These calculated values have been blurred a little, so none is exact

- θ-Al2O3 (C2/m, no. 12), silver hopping between interstitial positions, singly positive: approximate r²SCAN (remark: The lowest form's or the saddle's largest moves, in the smaller cell and then in HSE06, add up to over 0.8 Å, so HSE06's value is less sure) migration barrier height along [0 1 0] 0.71 eV
- Co (P63/mmc), Ti migration by the vacancy mechanism, hcp, on Co's site, paired with a vacancy of Co: approximate r²SCAN 3D migration energy barrier Em 0.63 eV
- garnet Y3Al5O12 (Ia-3d, no. 230), argon hopping between interstitial positions, net charge 0: approximate r²SCAN (remark: In r2SCAN a form with the displaced host atom further from the guest, or the host further rearranged, lies up to 0.5 eV below the lowest compact form) 3D migration energy barrier Em 0.8 eV
- wurtzite BeO (P6_3mc, no. 186), germanium hopping between interstitial positions, net charge +4: approximate r²SCAN (remark: In r2SCAN another form that isn't compact lies up to 0.2 eV below the one that the barrier counts from) 3D migration energy barrier Em 2.81 eV
- bixbyite Y2O3 (Ia-3, no. 206), phosphorus hopping between interstitial positions, net charge +5: approximate r²SCAN (remark: r2SCAN's barrier changed by -0.50 eV from the smaller supercell to the larger, so it may not be converged in the cell's size) 3D migration energy barrier Em 2.65 eV
- zinc-blende BAs (F-43m, no. 216), helium hopping between interstitial positions, net charge 0: approximate r²SCAN 3D migration energy barrier Em 1.03 eV
- α-quartz GeO2 (P3_121, no. 152), nitrogen hopping between interstitial positions, triply positive: approximate r²SCAN migration barrier height along [0 0 1] 1.2 eV
- tetragonal ZrO2 (P4_2/nmc, no. 137), hydrogen hopping between interstitial positions, singly positive: approximate r²SCAN 3D migration energy barrier Em 0.11 eV
- InP, boron hopping between interstitial positions, triply positive: approximate HSE (remark: The lowest form's or the saddle's largest moves, in the smaller cell and then in HSE06, add up to over 0.8 Å, so HSE06's value is less sure) 3D migration energy barrier Em 1.35 eV
- ZnSe (F-43m), Si migration by the interstitial mechanism, zinc-blende, charge +2: approximate HSE 3D migration energy barrier Em 0.74 eV
- In2O3 (Ia-3), F migration by the vacancy mechanism, bixbyite, on O's site, paired with a vacancy of O, charge +1: approximate r²SCAN (remark: r2SCAN's barrier changed by -0.48 eV from the smaller supercell to the larger, so it may not be converged in the cell's size; The final single points moved r2SCAN's barrier by +0.17 eV, so it depends on the k-points, or on which electronic state a run finds; At the lowest form or the saddle a carrier is only weakly bound, and spreads over much of the supercell) 3D migration energy barrier Em 1.45 eV
- monoclinic HfO2 (P2_1/c, no. 14), hydrogen hopping between interstitial positions, singly positive: approximate HSE migration barrier in the (1 0 0) plane 0.7 eV
- GaP (F-43m), Li migration by the interstitial mechanism, zinc-blende, charge +1: approximate r²SCAN 3D migration energy barrier Em 1.15 eV
- orthorhombic YF3 (Pnma, no. 62), sulfur hopping between interstitial positions, doubly negative: approximate r²SCAN migration barrier in the (1 0 0) plane 1.02 eV